Calculated results with some random noise added

We ran approximate HSE06 on Al on Zr's site next to Sr on Hf's site in HfZrO4 (Pc) (an ordered alloy) (remark: the host may rearrange around Al_Zr–Sr_Hf(0)) and found that its binding energy with pair and constituents neutral is 1.29 eV.
We ran approximate HSE06 on the Al_Si-Ga_Si complex in α-quartz SiO2 and found that its -1/-2 thermodynamic level (from VBM) is 3.46 eV.
When a single N atom replacing C next to B at a site normally held by C in 3C-SiC is calculated with approximate HSE06, the binding energy (positive if they attract) (Fermi level at mid-gap) is 0.35 eV.
We ran approximate r2SCAN on N_P + V_P complex, q = +1 in InP (F-43m) (zinc-blende) and found that its rate-limiting migration barrier (in all three dimensions) is 2.24 eV.
When a H atom at an interstitial site in alpha-Al2O3 is calculated with approximate HSE06, the ε(+1/-1) referenced to the valence band edge is 5.92 eV.
We ran approximate HSE06 on the F_O-F_O pair in monoclinic ZrO2 (P21/c) (remark: at or just beyond a band edge in HSE06) and found that its thermodynamic 0/-1 level above the valence band is 5 eV.
We ran approximate HSE06 on Mg substituting for Al paired with Mg on the Al site in wurtzite AlN (P63mc) and found that its binding energy for all-neutral constituents is 0.38 eV.
When the Y_La–V_La complex [-3] in La2O3 (hexagonal) is calculated with approximate r2SCAN, the kinetic barrier to long-range diffusion (within the (0 0 1) plane) is 2.1 eV.
We ran approximate HSE06 on the As_N-Be_Ga complex in wurtzite GaN (P63mc) (remark: As_N–Be_Ga can rearrange into a lower defect) and found that its binding energy, neutral complex from neutral partners is 1.5 eV.
We ran approximate HSE06 on a nearest-neighbor pair of zinc at a gallium site and aluminum replacing a gallium atom in β-Ga2O3 and found that its reaction energy gain for Al_Ga(0) + Zn_Ga(+1) → Al_Ga–Zn_Ga(+1) is 0.43 eV.
We ran approximate HSE06 on Mg on Ge's site in alpha-quartz GeO2 and found that its transition level below conduction band (-1/-2) is 2.77 eV.
When Ta on the Hf sublattice and the Y_Hf substitutional defect on neighbouring sites in baddeleyite-type HfO2 is calculated with approximate HSE06, the 0/-1 ionization level above the VBM is 5.1 eV.
We ran approximate HSE06 on S at a N site paired with S in place of one N atom in cubic BN and found that its binding energy (attraction positive) for S_N(+1) + S_N(+1) + 2 e⁻ → S_N–S_N(0) is 0.88 eV.
We ran approximate HSE06 on the Ga_Si-H_i pair in silicon and found that its binding energy at E_F = the valence band's top is 0.72 eV.
We ran approximate HSE06 on Al on Ti's site next to N on O's site in anatase TiO2 and found that its binding energy for E_F pinned at the conduction band's bottom is -0.47 eV.
We ran approximate HSE06 on Mg on Ti's site next to Mg on Ti's site in tetragonal SrTiO3 (I4/mcm) (remark: sensitive to the host's soft mode; the perfect host can distort, which the reference lacks; the host may rearrange around Mg_Ti–Mg_Ti(0); the host may rearrange around Mg_Ti(0)) and found that its binding energy for Mg_Ti(0) + Mg_Ti(0) → Mg_Ti–Mg_Ti(0) is -0.09 eV.
We ran approximate HSE06 on substitutional F on the O sublattice next to a V_Sc vacancy in cubic Sc2O3 (remark: the host may rearrange around F_O–v_Sc(+2); the host may rearrange around F_O–v_Sc(+1)) and found that its (+2/+1) level measured from the valence band maximum is 0.76 eV.
We ran approximate HSE06 on Al on Zn's site next to Sn on Ga's site in crystalline InGaZnO4, with Ga and Zn ordered in rows and found that its charge-neutral pair binding energy is -0.37 eV.
We ran approximate r2SCAN on the interstitial H atom carrying total charge -1 in zinc-blende GaSb and found that its migration enthalpy (in all three dimensions) is 0.66 eV.
We ran approximate HSE06 on the Na_Zn-Li_i complex in wurtzite ZnO (remark: a level of Na_Zn may be missing) and found that its binding energy at E_F = mid-gap is 0.77 eV.
We ran approximate r2SCAN on Na atom at an interstitial site, q = +1 in CaF2 (Fm-3m) (fluorite-type) and found that its migration enthalpy (in all three dimensions) is 2.49 eV.
We ran approximate HSE06 on H at an interstitial site paired with substitutional C on the O site at nearest-neighbour distance in bixbyite In2O3 and found that its binding energy (positive if they attract) (between neutral defects) is 0.33 eV.
When diffusing Sb interstitials, q = -1 in SnO (tetragonal) is calculated with approximate r2SCAN, the long-range migration barrier (within the (0 0 1) plane) is 0.71 eV.
When the Al_Mg-F_O pair in rock-salt MgO is calculated with approximate HSE06, the binding energy with the Fermi level at the valence band's top is -0.63 eV.